Estimates from a network trained on simulations for known or invented materials (not calculations)

Calculations on Ag3AuSeS in I213, no. 199 (temperature: 300) with ML-r2SCAN yield a κL (avg., isotopically pure, 300 K, r2SCAN-BTE) of 0.45 W/(m·K).

With ML-r2SCAN, we obtain for Be6GeO8 in Cmc21, no. 36 a κL (avg., isotopically pure, 300 K, r2SCAN-BTE) of 61 W/(m·K).

With ML-r2SCAN, we obtain for Mg2CO4 in Pnma, no. 62 (temperature: 300) a κL (avg., isotopically pure, 300 K, r2SCAN-BTE) of 9.2 W/(m·K).

Calculations on Y2Ho2MgZrS9 in Pnnm, no. 58 (temperature: 300 K) with ML-r2SCAN+rVV10 yield a lattice thermal conductivity without isotope scattering of 1.92 W/(m·K).

With ML-r2SCAN, we obtain for Sr2LaWO6 in C2/m, no. 12 (temperature: 300 K) a lattice thermal conductivity without isotope scattering of 2.26 W/(m·K).

With ML-r2SCAN, we obtain for SrYMgFeO6 in Pc (at 300 K) a lattice thermal conductivity without isotope scattering of 3.8 W/(m·K).

With ML-r2SCAN, we obtain for CaPtVO6 in P21, no. 4 (temperature: 300 K) a lattice thermal conductivity without isotope scattering of 3.8 W/(m·K).

With ML-r2SCAN, we obtain for YGa3N4 in P3m1 (at 300 K) a lattice thermal conductivity without isotope scattering of 34 W/(m·K).

With ML-r2SCAN, we obtain for C21H18Si in P-1 a κL (avg., isotopically pure, 300 K, r2SCAN-BTE) of 1.50 W/(m·K).

With ML-r2SCAN, we obtain for BaGa2O4 in Cmc21, no. 36 (temperature: 300 K) a lattice thermal conductivity without isotope scattering of 2.55 W/(m·K).

With ML-r2SCAN, we obtain for Ag2ZrS3 in C2/m, no. 12 a κL (avg., isotopically pure, 300 K, r2SCAN-BTE) of 0.66 W/(m·K).

Calculations on AgPtSbS3 in P212121 with ML-r2SCAN+rVV10 yield a κL (avg., isotopically pure, 300 K, r2SCAN-BTE) of 1.06 W/(m·K).

Calculations on Cu3GaAl2O6 in P-3m1, no. 164 (temperature: 300) with ML-r2SCAN yield a κL (avg., isotopically pure, 300 K, r2SCAN-BTE) of 40 W/(m·K).

With ML-r2SCAN, we obtain for Mg5HgS6 in C2/m, no. 12 a κL (avg., isotopically pure, 300 K, r2SCAN-BTE) of 2.75 W/(m·K).

Calculations on GdLaGe2O7 in P21/c, no. 14 (temperature: 300 K) with ML-r2SCAN yield a lattice thermal conductivity without isotope scattering of 2.73 W/(m·K).

With ML-r2SCAN+rVV10, we obtain for FrK2Ag3Bi2 in R-3m, no. 166 (temperature: 300) a κL (avg., isotopically pure, 300 K, r2SCAN-BTE) of 0.53 W/(m·K).

Calculations on BaLiY2O5 in P32, no. 145 (temperature: 300 K) with ML-r2SCAN yield a lattice thermal conductivity without isotope scattering of 2.43 W/(m·K).

Calculations on ordered CdTe0.25S0.75 in Pmn21, no. 31 with ML-r2SCAN+rVV10 yield a κL (avg., isotopically pure, 300 K, r2SCAN-BTE) of 4.2 W/(m·K).

With ML-r2SCAN+U, we obtain for CaSi2O4 in Cmcm, no. 63 (temperature: 300 K) a lattice thermal conductivity without isotope scattering of 10.4 W/(m·K).

Calculations on Ca2MgAs2 in Cmc21 (at 300 K) with ML-r2SCAN+rVV10 yield a lattice thermal conductivity without isotope scattering of 3.20 W/(m·K).

Calculations on MgAl2GeSb4 in I-42m, no. 121 (temperature: 300) with ML-r2SCAN+rVV10 yield a κL (avg., isotopically pure, 300 K, r2SCAN-BTE) of 19.2 W/(m·K).

Calculations on Ca2SeO in R-3m, no. 166 (temperature: 300 K) with ML-r2SCAN yield a lattice thermal conductivity without isotope scattering of 6.9 W/(m·K).

Calculations on BaC2O2N2 in R-3c, no. 167 (temperature: 300 K) with ML-r2SCAN yield a lattice thermal conductivity without isotope scattering of 1.15 W/(m·K).

With ML-r2SCAN, we obtain for Ca2RuH4 in Cmcm, no. 63 (temperature: 300 K) a lattice thermal conductivity without isotope scattering of 6.9 W/(m·K).

With ML-r2SCAN+rVV10, we obtain for ordered Mg0.5Zn0.5Al2As2Te in Pmc21, no. 26 a κL (avg., isotopically pure, 300 K, r2SCAN-BTE) of 13.6 W/(m·K).

Calculations on Sr3Ca3As4P2 in P-62m, no. 189 (temperature: 300 K) with ML-r2SCAN+rVV10 yield a lattice thermal conductivity without isotope scattering of 3.8 W/(m·K).

Calculations on CuCd2AlSe4 in Cm, no. 8 (temperature: 300 K) with ML-r2SCAN yield a lattice thermal conductivity without isotope scattering of 2.15 W/(m·K).

With ML-r2SCAN, we obtain for MnZn4Se5 in P3m1, no. 156 a κL (avg., isotopically pure, 300 K, r2SCAN-BTE) of 12.4 W/(m·K).

Calculations on Li3Be3Si3As2P5 in Cmcm (temperature: 300) with ML-r2SCAN+D4 yield a κL (avg., isotopically pure, 300 K, r2SCAN-BTE) of 7.0 W/(m·K).

With ML-r2SCAN, we obtain for Mg4Mn2Si3Ag2HgTe12 in P-1, no. 2 (temperature: 300 K) a lattice thermal conductivity without isotope scattering of 0.62 W/(m·K).

With ML-r2SCAN, we obtain for Ba3Y2O5F2 in I4/mmm (at 300 K) a lattice thermal conductivity without isotope scattering of 1.50 W/(m·K).

Calculations on SnTeO3 in P41, no. 76 (temperature: 300 K) with ML-r2SCAN yield a lattice thermal conductivity without isotope scattering of 0.89 W/(m·K).